Surrogate-model predictions for known or invented materials

ML-DFT (r2SCAN) run on Zr2CuMo7Pd6 (P4/mmm) (remark: probably metallic, and in good metals electrons carry most of the heat) finished: κ_ph,min = 1.02 W m⁻¹ K⁻¹
ML-DFT (r2SCAN) run on MgAl2 (Fd-3m) (remark: probably metallic, and in good metals electrons carry most of the heat) finished: κ_ph,min = 1.18 W m⁻¹ K⁻¹
ML-DFT (r2SCAN) run on NbIr4 (I4/m) (remark: probably metallic, and in good metals electrons carry most of the heat) finished: κ_ph,min = 1.11 W m⁻¹ K⁻¹
ML-DFT (r2SCAN) run on TiCoNiPt (P1, no. 1) (remark: probably metallic, and in good metals electrons carry most of the heat) finished: κ_ph,min = 1.17 W m⁻¹ K⁻¹
ML-DFT (r2SCAN) run on Cu2CdSnS4 (C2/c, no. 15) finished: κ_ph,min = 0.686 W m⁻¹ K⁻¹
ML-r2SCAN+rVV10 run on Rb3Ti3WO12 (Pnma, no. 62) finished: κ_ph,min = 0.89 W m⁻¹ K⁻¹
ML-DFT (r2SCAN) run on Zn2NiCuGa4 (Amm2, no. 38) (remark: probably metallic, and in good metals electrons carry most of the heat) finished: κ_ph,min = 0.88 W m⁻¹ K⁻¹
ML-DFT (r2SCAN) run on TiIr5Si (P4/mmm, no. 123) (remark: probably metallic, and in good metals electrons carry most of the heat) finished: κ_ph,min = 1.09 W m⁻¹ K⁻¹
ML-DFT (r2SCAN) run on MnCo2NiC (P4/mmm) (remark: probably metallic, and in good metals electrons carry most of the heat) finished: κ_ph,min = 1.57 W m⁻¹ K⁻¹
ML-DFT (r2SCAN) run on Y6AlZn2Fe6Rh9 (P-3m1, no. 164) (remark: probably metallic, and in good metals electrons carry most of the heat) finished: κ_ph,min = 0.816 W m⁻¹ K⁻¹
ML-DFT (r2SCAN) run on ScTi3SiBC (I-4) (remark: probably metallic, and in good metals electrons carry most of the heat) finished: κ_ph,min = 1.80 W m⁻¹ K⁻¹
ML-DFT (r2SCAN) run on Pd3Si (Imm2) (remark: probably metallic, and in good metals electrons carry most of the heat) finished: κ_ph,min = 0.816 W m⁻¹ K⁻¹